# Surrogate-model predictions for known or invented materials (not first-principles results)

* orthorhombic KDyO2 in Immm: ML-r2SCAN and r2SCAN+rVV10 static dielectric constant 13.0
* rhombohedral InBiO3 in R-3, H_i defect: ML-r2SCAN with HSE06 band edges (remark: further charges may be stable) transition level above valence band (+1/0) 3.06 eV